Estimated by a model fitted to DFT

Within ML-r2SCAN+rVV10, zinc-blende AlSb(110) deposited on pyrite-type RuTe$_2$(100) is found to have an interface separation energy of 1.09 J/m^2.
Within ML-r2SCAN+rVV10, a Nb(110) coating on Si-terminated Mo$_5$Si$_3$(110) (remark: this method has passed no lab check, and failed one on pairs that react) is found to have a work of interfacial separation per unit area of 4.24 J/m^2.
P-3m1 NiTe2(0001) on I4/mmm Pa(101) was studied in ML-r2SCAN+rVV10, where its interface separation energy equals 2.37 J/m^2.
Within ML-r2SCAN+rVV10, cubic Sc$_3$InN(110) deposited on hexagonal Cr$_2$AlC(10$\bar{1}$0) is found to have an interface separation energy of 2.26 J/m^2.
Within ML-r2SCAN+rVV10, P63/mmc Nb2AlC(0001) on Fm-3m Pt(110) is found to have an interface separation energy of 6.02 J/m^2.
hexagonal V$_2$AlC(0001) deposited on rhombohedral Ca$_2$AsI(0001) was studied in ML-r2SCAN+rVV10 (remark: this method failed a lab check: work of separation), where its interface separation energy equals 0.94 J/m^2.
Pt(111) on Ta-ended Ta2N(0001) (ε-Fe2N structure) was studied in ML-r2SCAN+rVV10 (remark: this method has passed no lab check, and failed one on pairs that react), where its work of interfacial separation per unit area equals 6.47 J/m^2.
Within ML-r2SCAN+rVV10, cubic Mo$_3$Ga(100) deposited on fcc Al(100) is found to have an interface separation energy of 4.07 J/m^2.
Within ML-r2SCAN+rVV10, L12 CuAu$_3$(110) deposited on B$_{27}$-TiB(210) is found to have an interface separation energy of 3.42 J/m^2.
Within ML-r2SCAN+rVV10, P42/mnm TaO2(110) on P212121 BaGeO3(001) (remark: this method failed a lab check: work of separation) is found to have an interface separation energy of 1.03 J/m^2.
Within ML-r2SCAN+rVV10, CsCl-type NdZn(100) deposited on tetragonal TiAl$_3$(112) is found to have an interface separation energy of 2.57 J/m^2.
tetragonal BaZrN$_2$(001) deposited on orthorhombic KAuO$_2$(010) was studied in ML-r2SCAN+rVV10, where its interface separation energy equals 0.41 J/m^2.
hexagonal LaCu$_2$(10$\bar{1}$0) deposited on fcc Au(111) was studied in ML-r2SCAN+rVV10, where its interface separation energy equals 2.72 J/m^2.
Within ML-r2SCAN+rVV10, tetragonal CuAl$_2$(211) deposited on cubic CoAl(110) is found to have an interface separation energy of 3.51 J/m^2.
orthorhombic Ag$_2$SeO$_4$(001) deposited on monoclinic HfZrO$_4$(10$\bar{2}$) [ferroelectric hafnia (210)] was studied in ML-r2SCAN+rVV10, where its interface separation energy equals 1.1 J/m^2.
tetragonal Nb$_5$Si$_3$(110) deposited on hexagonal BaAg$_5$(0001) was studied in ML-r2SCAN+rVV10, where its interface separation energy equals 2.54 J/m^2.
orthorhombic LaRh(010) deposited on L12 NbRh$_3$(111) was studied in ML-r2SCAN+rVV10, where its interface separation energy equals 2.91 J/m^2.
Fd-3m LaMg2(111) on Pnma TiSi(001) was studied in ML-r2SCAN+rVV10, where its interface separation energy equals 2.33 J/m^2.
Within ML-r2SCAN+rVV10, tetragonal NbAs(001) deposited on cubic LaMg(111) is found to have an interface separation energy of 3.05 J/m^2.
Within ML-r2SCAN+rVV10, P63mc AlN(11-20) on P42/mnm Bi2MgO6(101) is found to have an interface separation energy of 3.14 J/m^2.
cubic Mo$_3$Ge(110) deposited on cubic CsPbBr$_3$(110) was studied in ML-r2SCAN+rVV10 (remark: this method failed a lab check: work of separation), where its interface separation energy equals 1.62 J/m^2.
Within ML-r2SCAN+rVV10, trigonal PtSe$_2$(0001) deposited on fcc Th(111) is found to have an interface separation energy of 2.27 J/m^2.
rock-salt HoS(100) deposited on orthorhombic ScGe(010) was studied in ML-r2SCAN+rVV10, where its interface separation energy equals 1.85 J/m^2.
tetragonal CdSnAs$_2$(110) deposited on skutterudite IrAs$_3$(110) was studied in ML-r2SCAN+rVV10, where its interface separation energy equals 1.61 J/m^2.